Surrogate-model predictions

formula  functional  remark  interfacial work of separation [J m-2]
ScPtSb(110) [F-43m]/YNiSb(110) [F-43m] junction  ML-predicted r2SCAN+rVV10  -  3.17
ZrRh3(111) [Pm-3m]/BaSiO3(001) [P2_12_12_1] junction  ML-predicted r2SCAN+rVV10  this method failed a lab check: work of separation  1.42
CsBr(110) [Pm-3m]/RbLuO2(10-14) [R-3m] junction  ML-predicted r2SCAN+rVV10  -  0.35
FePt(001) [P4/mmm]/LaInO3(110) [Pnma] junction  ML-predicted r2SCAN+rVV10  this method failed a lab check: work of separation  1.99
I4/m Zr5Te4(100) on Pm-3m YbIn(100)  ML-predicted r2SCAN+rVV10  -  1.33
MoTe2(0001) [P6_3/mmc]/CaZn2P2(0001) [P-3m1] junction  ML-predicted r2SCAN+rVV10  -  0.4
Re(0001) [P6_3/mmc]/GaP(100) [F-43m] junction  ML-predicted r2SCAN+rVV10  this method failed a lab check: work of separation  3.24
CoPt(100) [P4/mmm]/YPt2(100) [Fd-3m] junction  ML-predicted r2SCAN+rVV10  -  3.79